{"formula": "junction between InAs and CdTe, pseudomorphic on InSb(001)", "xc": "ML-HSE06 + SOC", "remark": "this method failed a lab check", "barrier height for holes going from InAs to CdTe [eV]": 0.4}
{"formula": "junction between In0.4375Al0.375Ga0.1875As0.375Sb0.625 and Al0.1875Ga0.8125As0.25Sb0.75, pseudomorphic on InAs(001)", "xc": "ML-HSE06 + SOC", "remark": "this method failed a lab check", "barrier height for holes going from In0.4375Al0.375Ga0.1875As0.375Sb0.625 to Al0.1875Ga0.8125As0.25Sb0.75 [eV]": -0.2}
{"formula": "junction between In0.0625Ga0.9375As0.0625Sb0.9375 and Ga0.9375Al0.0625Sb, pseudomorphic on GaSb(001)", "xc": "ML-HSE06 + SOC", "remark": "this method failed a lab check", "barrier height for holes going from In0.0625Ga0.9375As0.0625Sb0.9375 to Al0.0625Ga0.9375Sb [eV]": 0.0}
{"formula": "Zn0.125Cd0.875Se/Cd0.625Mg0.375S0.6875Se0.125Te0.1875 on CdS(001)", "xc": "ML-HSE06 + SOC", "remark": "this method failed a lab check", "barrier height for holes going from Zn0.125Cd0.875Se to Cd0.625Mg0.375S0.6875Se0.125Te0.1875 [eV]": 0.2}
{"formula": "junction between Ga0.6875In0.3125P and GaP0.875As0.125, pseudomorphic on GaAs0.6875Sb0.3125(001)", "xc": "ML-HSE06 + SOC", "remark": "this method failed a lab check", "barrier height for holes going from In0.3125Ga0.6875P to GaAs0.125P0.875 [eV]": -0.2}
{"formula": "junction between AlP0.8125As0.1875 and Ga0.625Al0.375P, pseudomorphic on GaAs(001)", "xc": "ML-HSE06 + SOC", "remark": "this method failed a lab check", "barrier height for holes going from AlAs0.1875P0.8125 to Al0.375Ga0.625P [eV]": -0.3}
{"formula": "junction between Al0.375In0.625As and In0.75Al0.25As0.875Sb0.125, pseudomorphic on GaSb(001)", "xc": "ML-HSE06 + SOC", "remark": "this method failed a lab check", "barrier height for holes going from In0.625Al0.375As to In0.75Al0.25As0.875Sb0.125 [eV]": -0.1}
{"formula": "Si0.875Sn0.125/CdS on GaAs(110)", "xc": "ML-HSE06 + SOC", "remark": "this method failed a lab check", "barrier height for holes going from Si0.875Sn0.125 to CdS [eV]": 1.5}
{"formula": "junction between Si0.59375Ge0.34375Sn0.0625 and Ge0.59375Si0.40625, pseudomorphic on Si0.75Ge0.25(001)", "xc": "ML-HSE06 + SOC", "remark": "this method failed a lab check", "barrier height for holes going from Si0.59375Ge0.34375Sn0.0625 to Si0.40625Ge0.59375 [eV]": 0.0}
{"formula": "junction between Cd0.5Hg0.5Se and InAs, pseudomorphic on In0.0625Ga0.9375As(001)", "xc": "ML-HSE06 + SOC", "remark": "this method failed a lab check", "barrier height for holes going from Hg0.5Cd0.5Se to InAs [eV]": -0.5}
{"formula": "junction between MgTe and Hg0.5Mg0.5Se0.4375Te0.5625, pseudomorphic on CdTe(110)", "xc": "ML-HSE06 + SOC", "remark": "this method failed a lab check", "barrier height for holes going from MgTe to Hg0.5Mg0.5Se0.4375Te0.5625 [eV]": -0.4}
{"formula": "junction between Ge0.96875Si0.03125 and Sn0.125Ge0.875, pseudomorphic on Ge(001)", "xc": "ML-HSE06 + SOC", "remark": "this method failed a lab check", "barrier height for holes going from Si0.03125Ge0.96875 to Ge0.875Sn0.125 [eV]": -0.3}